Surrogate-model predictions

Calculations on P on Hf's site next to interstitial Mn in m-HfO2 with estimated HSE06 (remark: shallow levels aren't counted) yield a transition level above valence band (+4/+3) of 1.96 eV.
Calculations on the 1NN complex of one Ta atom in place of a host Zr atom with W on the Zr sublattice in monoclinic ZrO2 [P21/c] with surrogate HSE06 (remark: shallow levels aren't counted) yield a transition level above valence band (+1/0) of 4.51 eV.
With ML-predicted HSE06, we obtain for the As_O-Mg_In pair in bixbyite In2O3 (remark: shallow levels aren't counted) a transition level above valence band (+4/+2) of 1.58 eV.